None of the values below was calculated or measured; each is a machine-learned estimate of what the named method would yield. Some random noise has been added.

As for diamond cubic Si containing the nickel interstitial attached to the vacancy-dopant cluster C2V, the trap binding energy (last interstitial only, all species neutral, positive if trapped) with ML-HSE06 comes out at 2.9 eV.
The ML-HSE06 value of the incremental interstitial binding energy for the hafnium interstitial held at the vacancy-dopant cluster As3V in silicon (remark: all defects neutral) is 2.24 eV.
Applied to Ba on Si's site next to Zr on Si's site in zinc-blende SiGe (F-43m, an ordered alloy), ML-HSE06 gives the binding energy E_b for neutral defects (energy cost of separating the pair) as about 1.02 eV.
This section concerns a single palladium interstitial held at a vacancy decorated with two N on adjacent substitutional sites in diamond cubic Si (Fd-3m), whose attachment energy (one extra neutral interstitial joining a neutral cluster, positive if bound) in ML-HSE06 is 2.8 eV.
Applied to the (V_Si–Ru_Ge) defect complex in zinc-blende SiGe (#216, alloy in an ordered configuration), ML-HSE06 gives the complex binding energy for neutral pair from neutral constituents (positive = bound) as about 1.56 eV.
With ML-HSE06, the binding energy (positive if they attract) (between neutral defects) for the S–B complex (S_Si–B_i) in Si-I is 3.0 eV.
What does ML-HSE06 give for the pairing energy (energy released on pairing) for neutral defects of the (Fe_Si + Mn_i) complex in zincblende Si0.5Ge0.5 (chemically ordered alloy)? 2.3 eV.
Within the ML-HSE06 approximation, the cluster binding energy (isolated neutral vacancy and dopants minus the neutral cluster) for the vacancy-dopant cluster BiSiV in α-germanium takes the value 2.2 eV.
If you need the interstitial trapping energy for a single As4V defect in diamond-cubic Ge (Fd-3m) after capturing interstitial aluminum (remark: all defects neutral), ML-HSE06 gives 3.7 eV.
Density functional theory with ML-HSE06 puts the binding energy (positive if they attract) (between neutral defects) for a complex of substitutional Sn and substitutional Al in α-Ge at 0.0 eV.
The entry for a defect pair of substitutional B and substitutional Sb in Ge records the ML-HSE06 pairing energy for neutral pair from neutral constituents (positive if bound) as about 1.2 eV.
As for interstitial H next to interstitial Ru in zinc-blende SiGe (F-43m, an ordered alloy), the binding energy of the complex for neutral pair from neutral constituents (positive = bound) with ML-HSE06 comes out at 1.41 eV.
[ML-HSE06] The binding energy Eb (neutral pair from neutral constituents, positive if bound) for a W_Ge-Mg_Ge pair in zinc-blende SiGe (alloy in an ordered configuration) is 0.7 eV.
The table lists the ML-HSE06 total binding energy (neutral cluster relative to all its separate neutral parts, positive if bound) for a single InSb3V defect in Si as 6.5 eV.
For the defect in Si made by adding the niobium interstitial to the vacancy-centred As2V cluster, the ML-HSE06 trap binding energy (last interstitial only, all species neutral, positive if trapped) is about 2.1 eV.
With the ML-HSE06 functional, the complex binding energy for neutral pair from neutral constituents (positive means attraction) for a substitutional Ba atom complexed with a substitutional Cu atom in diamond cubic Si works out to 2.02 eV.
